Estimates for ideal, clean interfaces

cubic AlAs(110) with a triclinic Te$_{3}$SeO$_{8}$(001) overlayer by estimated r2SCAN+rVV10 -> work of separation 0.5 J/m²
hexagonal ZnO(0001)A with a cubic HfO$_{2}$(111) overlayer by estimated r2SCAN+rVV10 -> work of separation 2 J/m²
Fm-3m HoTe(100) on P2/c ZnWO4(010) by estimated r2SCAN+rVV10 (remark: this method failed a lab check: work of separation) -> work of separation 0.9 J/m²
cubic ScPd$_{3}$(100) with an orthorhombic CuSe$_{2}$(101) overlayer by estimated r2SCAN+rVV10 -> work of separation 2.8 J/m²
film of V(110) on Nb-terminated aluminium diboride-type NbB$_{2}$(0001) by estimated r2SCAN+rVV10 (remark: this method has passed no lab check, and failed one on pairs that react) -> work of separation 5.4 J/m²
Pt3Sn(111) on ReB2(11−20) (rhenium diboride structure) by estimated r2SCAN+rVV10 (remark: this method has passed no lab check, and failed one on pairs that react) -> work of separation 3.9 J/m²
film of Sr(001) on trigonal boria-type B$_{2}$O$_{3}$(01$\bar{1}$1) by estimated r2SCAN+rVV10 (remark: this method failed a lab check: a work of adhesion's change between two substrates) -> work of separation 0.6 J/m²
rutile-type IrO$_{2}$(110) with a bcc Cs(100) overlayer by estimated r2SCAN+rVV10 -> work of separation 1.9 J/m²
C49 ZrSi$_{2}$(021) with a face-centered cubic Rh(100) overlayer by estimated r2SCAN+rVV10 -> work of separation 5 J/m²
R-3m YOF(0001) on P-3m1 AgScSe2(10-10) by estimated r2SCAN+rVV10 -> work of separation 0.8 J/m²
hexagonal PtSn(10$\bar{1}$0) with a rock-salt NbN(100) overlayer by estimated r2SCAN+rVV10 -> work of separation 1.3 J/m²
Pm-3m HoRh(100) on P63/mmc Ru(10-10) by estimated r2SCAN+rVV10 -> work of separation 4.5 J/m²
P63/m Nb3S4(10-10) on I-42m V3S(101) by estimated r2SCAN+rVV10 -> work of separation 2.1 J/m²
SnSe(010) [Cmcm] with a tetragonal Sn(100) overlayer by estimated r2SCAN+rVV10 (remark: this method failed a lab check: work of separation) -> work of separation 0.5 J/m²
trigonal PtSe$_{2}$(0001) with a trigonal Ta$_{2}$C(01$\bar{1}$1) overlayer by estimated r2SCAN+rVV10 -> work of separation 1.6 J/m²
P6/mmm HfB2(10-11) on P42/mnm IrO2(110) by estimated r2SCAN+rVV10 -> work of separation 3.6 J/m²
orthorhombic Ba$_{2}$ZnAs$_{2}$(110) with a hexagonal GaN(10$\bar{1}$0) overlayer by estimated r2SCAN+rVV10 -> work of separation 0.9 J/m²
tetragonal RuIn$_{3}$(101) with a cubic SrF$_{2}$(110) overlayer by estimated r2SCAN+rVV10 -> work of separation 0.6 J/m²
film of TiAl(101) on TiSi$_{2}$(010) (C54 type) by estimated r2SCAN+rVV10 (remark: this method has passed no lab check, and failed one on pairs that react) -> work of separation 3.3 J/m²
Li(110) on VC(001) (rock salt structure) by estimated r2SCAN+rVV10 (remark: this method has passed no lab check, and failed one on pairs that react) -> work of separation 2 J/m²
cubic Cu$_{3}$NbSe$_{4}$(100) with a cubic LaCd(110) overlayer by estimated r2SCAN+rVV10 (remark: this method failed a lab check: work of separation) -> work of separation 1.4 J/m²
Pm-3m Cu3Au(110) on Fm-3m Co(111) by estimated r2SCAN+rVV10 -> work of separation 3 J/m²
trigonal CaZn$_{2}$P$_{2}$(0001) with a trigonal CaCd$_{2}$Sb$_{2}$(0001) overlayer by estimated r2SCAN+rVV10 -> work of separation 0.8 J/m²
hexagonal Dy(10$\bar{1}$0) with a hexagonal Hf(10$\bar{1}$0) overlayer by estimated r2SCAN+rVV10 -> work of separation 2.8 J/m²